Estimates, from a fitted model

For each compound: ML-estimated static dielectric constant; ML-estimated band gap energy [electron volts]; ML-estimated polycrystalline shear modulus [GPa]; ML-estimated heat of formation [eV atom⁻¹]
PTaO4 = 15.3 3.66 52 -2.78
ScAs2BrO7 = 9.7 4.41 29 -1.85
GdTiNbO6 = 31.4 3.77 67 -3.34
RbSrVO4 [Cmcm] = 9.4 3.78 25 -2.79
LaCa4Al3S10 = 12.8 3.62 26 -1.98
CrAgWBiO8 = 29.2 2.17 33 -1.60
Pb2CoTeS6 = 29.8 1.25 20 -0.33
K6ZnO4 = 9.0 3.04 16 -1.46